Estimated by a model fitted to DFT

compound; space group; case; method; migration barrier [eV]
zinc-blende CdTe; -; interstitial Bi diffusion, -1 charge state; surrogate HSE06 hybrid DFT; 0.87
GaAs; F-43m; S migration by the vacancy mechanism, zinc-blende, on As's site, paired with a vacancy of As, charge 0; surrogate HSE06 hybrid DFT; 2.58
α-quartz SiO2; -; interstitial vanadium diffusion, +3 charge state; ML-predicted r2SCAN meta-GGA; 0.64
3C-SiC; -; diffusion of C-site Sc via C vacancies, -1 charge state; surrogate r2SCAN meta-GGA; 4.82
Si2N2O; Cmc21; I migration by the vacancy mechanism, orthorhombic, on N's site, paired with a vacancy of N, charge +3; surrogate r2SCAN meta-GGA; 4.25
monoclinic HfO2; -; diffusion of O-site N via O vacancies, +3 charge state; ML-r2SCAN meta-GGA; 1.93
garnet Y3Al5O12; -; interstitial I diffusion, -1 charge state; ML-HSE06 hybrid DFT; 1.09
GaP; F-43m; W migration by the interstitial mechanism, zinc-blende, charge +1; ML-estimated r2SCAN meta-GGA; 1.2